{"compound": "Zn4HfN4", "space_group": "Pnnm", "method": "ML-HSEsol", "remark": "without LO-TO splitting", "highest zone-center phonon frequency [cm⁻¹]": 793}